formula, symmetry, system, functional, remark, result
amorphous Al64Te36 oxide, -, -, ML-r²SCAN+rVV10, a learned potential made the glass, formation energy -2.35 eV atom⁻¹
Ra2CeTm3Zn2S10, P-1, -, ML-r²SCAN and HSE06, -, static k value 14.2
(120) Sr2AtO6H surface, P1, from the bulk band edges, ML-r²SCAN, -, E_vac − E_VBM 5.86 eV
Pr3Rh6Sb5, Pmmn, "Rh and Sb on each other's sites, charge: 0", ML-r²SCAN, -, ΔE for site exchange of a nearby atom pair 2.42 eV
(10-12) W2Fe3Si surface, P63/mmc, -, ML-GGA-PBEsol, -, work function 4.41 eV
Sr(NO3)2, Pa-3, Li on Sr's site, ML-r²SCAN with HSE06 band edges, further charges may be stable, acceptor level (0/-) above Ev 2.16 eV
AlAs0.875P0.125/Ge on GaAs(001), -, -, ML-HSE06 + SOC, this method failed a lab check, electron barrier from AlAs0.875P0.125 into Ge 0.07 eV
MgCr3O10, P21/c, -, ML-r²SCANh, -, ε_inf 3.29
Ga2As2P3Au3S20, P1, -, ML-r²SCAN+rVV10, without LO-TO splitting, highest phonon wavenumber at q = 0 (without LO–TO splitting) 592 cm^-1
Ga0.4375In0.5625As–Zn0.9375Cd0.0625S0.8125Te0.1875 heterointerface on GaAs(110), -, -, ML-HSE06 + SOC, this method failed a lab check, hole barrier from In0.5625Ga0.4375As into Zn0.9375Cd0.0625S0.8125Te0.1875 1.09 eV
(001) Li5Te2I surface, I4/mcm, -, ML-r²SCAN+rVV10, -, E_vac − E_VBM 5.29 eV
Ga0.5625In0.4375As–Al0.75Ga0.25As0.5Sb0.5 heterointerface on InP(110), -, -, ML-HSE06 + SOC, this method failed a lab check, electron barrier from In0.4375Ga0.5625As into Al0.75Ga0.25As0.5Sb0.5 0.96 eV
Cs2PoF4Br2, C2/c, -, ML-r²SCAN+rVV10, -, estimated band gap 4.07 eV
GeSe (100) deposited on Pb2O3 (100), -, -, ML-r²SCAN+rVV10 with HSE06 band edges, -, hole barrier from GeSe into Pb2O3 1.36 eV
Co (0001) on a Ti-terminated Ti5Si3 (10−11) (Mn5Si3 type) substrate, -, -, ML-r²SCAN+rVV10, this method failed a lab check, work of separation W_sep 3.94 J/m²
TiSb2 contact to In2AsP (001), -, -, ML-r²SCAN, -, specific interface energy γi 0.73 J/m²